{"compound": "cubic CdS4Zn3", "space_group": "P-43m", "system": "Ga incorporated on the Zn sublattice", "method": "ML-r²SCAN with HSE06 band edges", "remark": "further charges may be stable", "(1+/0) level relative to the valence band maximum [eV]": 2.9}
{"compound": "monoclinic Lu2O11Ti4", "space_group": "C2/c", "system": "Zr incorporated on the Lu sublattice", "method": "ML-HSE06", "remark": "further charges may be stable", "(1+/0) level relative to the valence band maximum [eV]": 4.2}